Rough figures, taken from calculations and perturbed at random

C at an O site next to Y on the Hf site in ferroelectric orthorhombic HfO2 was studied in approximate HSE06, where its (0/-1) level measured from the valence band maximum equals 3.22 eV.